# Estimates from a network trained on simulations for possibly hypothetical materials

ML-DFT-r2SCAN gives the Mn–Cu exchange defect in Mn2ZnCuSnGe (P-62m) (charge: 0) a formation energy of a pair of neighbouring anti-site defects of 0.4 eV.
an ML model of a dielectric-dependent hybrid with spin–orbit coupling gives β-Al0.25In0.5Ga1.25O3/β-Lu2O3 on β-Al0.75In0.25GaO3(001) (remark: this method failed a lab check) a valence-band offset (first layer minus the second layer) of -0.4 eV.